These calculated values have been blurred a little, so none is exact

approximate HSE06 predicts that Li replacing a Zn atom paired with N substituting for O in InGaZnO4 [P2/m] (an ordered alloy) has a transition level above valence band (+3/-1) of 1.46 eV.

approximate HSE06 predicts that the 1NN complex of substitutional Ca on the Zr site with F occupying one O site in monoclinic ZrO2 [P21/c] (remark: the host may rearrange around Ca_Zr–F_O(+1)) has a transition level above valence band (+1/-1) of 0.49 eV.

approximate HSE06 gives the first-neighbour pair formed by Zn on the Sn sublattice and the H_i defect in tetragonal rutile SnO2 (remark: the host may rearrange around Zn_Sn–H_i(+1)) a transition level above valence band (+1/0) of 0.93 eV.

approximate HSE06 gives substitutional W on the Mo site directly beside a single Cl atom replacing S in 2H-MoS2 [P63/mmc] a location of ε(+1/0) above the valence band edge of 0.77 eV.

approximate HSE06 predicts that the Be_C-N_C complex in cubic diamond (C) has a ε(0/-1) − E_V of 0.85 eV.

approximate HSE06 gives substitutional B on the Si site and Si on the Hf sublattice on neighbouring sites in HfSiO4 [I41/amd] a transition level above valence band (0/-1) of 1.87 eV.

approximate HSE06 predicts that an Al_Si substitution next to a boron atom occupying a silicon site in alpha-quartz SiO2 [P3221] (remark: the host may rearrange around Al_Si–B_Si(0)) has a transition level above valence band (0/-1) of 1.56 eV.

approximate HSE06 gives the nearest-neighbour configuration of C occupying one O site and Lu occupying one Hf site in baddeleyite-type HfO2 a 0/-3 level, VBM-referenced of 3.69 eV.

approximate HSE06 predicts that P at a site normally held by Si directly beside the Si vacancy in 3C-SiC (remark: P_Si–v_Si can rearrange into a lower defect) has a (0/-1) level measured from the valence band maximum of 1.78 eV.

approximate HSE06 gives F occupying one O site as a nearest neighbour of one W atom in place of a host Hf atom in HfZrO4 [Pc] (an ordered alloy) a position of the +3/+2 level above the VBM of 2.65 eV.

approximate HSE06 gives the Ga_Al-N_i complex in wurtzite AlN a -1/-3 ionization level above the VBM of 5.37 eV.

approximate HSE06 gives substitutional Y on the Ge site and a single O vacancy on neighbouring sites in α-quartz GeO2 [P3121] (remark: a lower state of Y_Ge–v_O(+2) may be missing) a transition level above valence band (+2/+1) of 0.25 eV.